Estimates, from a fitted model

For each compound: ML-estimated static dielectric constant; ML-estimated thermal conductivity κ [W/(cm K)]; ML-estimated melting point [K]
Mg0.92Fe0.08O (space group Fm-3m), 11 0.103 2388
NbSe2Cl, 14 0.0232 1081
Al17Sb9Te12, 12 0.0441 1240
BaCa2Si2O7, 11 0.0196 1901
Cu3HgTeO7, 12 0.0251 1200
Mg3N15Ti7, 26 0.083 1644
AgI0.96Cl0.04, 7.5 0.00216 704
RbSbAs2O8, 8 0.0358 1253
F2Mg0.5Zn0.5, 6.7 0.059 1230
Pb0.96Sn0.04Te, 410 0.0184 1172
Ni2HoNbO6, 17 0.0290 2060
CaMnP1.8As0.2O6, 8 0.0214 1293
K2W3I4O20, 19 0.0115 904
Mn0.75Pd0.25Cl2, 6.2 0.0206 803
Sr2EuNbCe0.0162Gd0.0018O6.04, 31 0.0234 2352
Mg0.04Ni0.96TeMoO6, 13 0.0202 1100
Ba2MgHf2O7, 21 0.0281 2345
CeNi3TeO8, 13 0.0355 1658
MnTeMoO6, 14 0.0170 1045
CoTePO6, 8 0.0346 1165
LaGdO3, 28 0.0212 2516
CaGe3PbO9, 11 0.0242 1484
MgSr3Nb2Se9 (space group P-3m1), 28 0.0070 1392
Ba1.92Ce0.04Nd0.04Mg0.99Fe0.01Ge2O7, 9 0.0201 1725